| Crystal | Symmetry | System | Method | Remark | Result |
|---|---|---|---|---|---|
| tetragonal Cd4Zr3TiO12 | I4mm, no. 107 | aluminum interstitial | an ML model of the study of a defect (r2SCAN, against HSE06's band edges, with one trapped carrier's self-interaction removed) | further charges may be stable | defect's formation energy in mid-gap, under the growth that favours it -1.3 eV |
| trigonal Ba2CuB2 | P-3m1, no. 164 | - | ML-r²SCAN | - | formation energy -0.1 eV/atom |
| Tb2Si2O7 | P21/c | (11-1) surface | ML-r²SCAN | 4f levels left out | ionization energy 6.5 eV |
| SrMnO3 | Pnma | (210) surface, from the bulk band edges | ML-HSE06 | - | ionization energy 7.2 eV |